Q: What does ML-r2SCAN give for an isolated Mg solute atom in Al?
A: The enthalpy of solution from the pure element is 0.29 eV.